The following values are all machine-learning estimates of the named functional's results, rather than calculations or measurements. Some random noise has been added.

The ML-r2SCAN value of the dopant segregation energy (positive if the dopant prefers the semiconductor interior to every interface site) for interstitial B at the buried interface of IrO2-covered Si(111) (remark: an idealized interface) is -2.65 eV.
For the nearest-neighbour configuration of N occupying one Ge site and an interstitial vanadium atom in Ge, the binding energy (neutral pair relative to its separate neutral parts, positive if bound) expected from ML-HSE06 is 3.5 eV.
In the ML-r2SCAN description of Pt(001) on WO3(001) (monoclinic tungsten trioxide structure) with S at a dose of 1.0e15 cm^-2 where the two meet (remark: not checked against measurements), the relaxed work of adhesion is 0.1 J/m2.
ML-r2SCAN | TiN(001) on TaN-ended ε-Fe2N-type Ta2N(-12-11) with N impurities at 8.8e14 cm⁻² trapped beneath the film (remark: not checked against measurements) | relaxed film-substrate work of separation | 0.02 J/m²
Within ML-HSE06, the binding energy for the W_i defect in the first coordination shell of interstitial Ta in zinc-blende ZnSe (remark: all defects neutral) comes to 2.84 eV.
